Machine-learning estimates, not calculations

Crystal	Space group	System	Theory	Remark	Result
ordered Hf0.5Zr0.5O2	Pc	vacancy–Ag complex (VZr–AgZr), ordered alloy phase	surrogate hybrid DFT (HSE06)	shallow levels aren't counted	trap depth Ec − Et (5-/6-) 3.07 eV
InGaZnO4 (IGZO)	P2/m	P–As complex (PZn–AsO), ordered alloy phase	estimated hybrid DFT (HSE06)	shallow levels aren't counted	trap depth Ec − Et (8+/6+) 2.66 eV
AlN (aluminum nitride)	-	Ta–Sn complex (TaAl–SnAl)	surrogate hybrid DFT (HSE06)	shallow levels aren't counted	trap depth Ec − Et (2+/1+) 2.33 eV
zinc-blende ZnS	F-43m	O–Be complex (O_i–Be_i)	ML-estimated hybrid DFT (HSE06)	shallow levels aren't counted	trap depth Ec − Et (2+/0) 2.37 eV
GaN (gallium(III) nitride)	-	Sr–Al complex (SrGa–AlGa)	ML-hybrid DFT (HSE06)	shallow levels aren't counted	trap depth Ec − Et (1+/0) 2.95 eV
GaAs (gallium(III) arsenide)	-	Li–Fe complex (Li_i–Fe_i)	ML-estimated hybrid DFT (HSE06)	shallow levels aren't counted	trap depth Ec − Et (2+/1+) 0.93 eV
InP (indium(III) phosphide)	-	vacancy–Ni complex (VIn–NiIn)	ML-predicted hybrid DFT (HSE06)	shallow levels aren't counted	trap depth Ec − Et (1-/2-) 0.53 eV
β-gallia	C2/m	K–vacancy complex (K_i–V_Ga)	estimated hybrid DFT (HSE06)	shallow levels aren't counted	trap depth Ec − Et (1+/0) 2.98 eV
β-silicon nitride	P6_3/m	Zn–C complex (ZnSi–CSi)	ML-hybrid DFT (HSE06)	shallow levels aren't counted	trap depth Ec − Et (2-/4-) 0.72 eV
monoclinic ZrO2	P21/c	Ba on Zr's site next to W on Zr's site	ML-estimated hybrid DFT (HSE06)	shallow levels aren't counted	trap depth Ec − Et (3+/2+) 4.94 eV
α-quartz SiO2	P3221	N on O's site next to interstitial O	ML-hybrid DFT (HSE06)	shallow levels aren't counted	trap depth Ec − Et (2+/1+) 7.35 eV
Si (silicon)	-	Li–Bi complex (Li_i–Bi_Si)	ML-predicted hybrid DFT (HSE06)	shallow levels aren't counted	trap depth Ec − Et (2+/1+) 0.36 eV
3C-silicon carbide	-	Fe–vacancy complex (Fe_i–V_C)	estimated hybrid DFT (HSE06)	shallow levels aren't counted	trap depth Ec − Et (3+/2+) 1.92 eV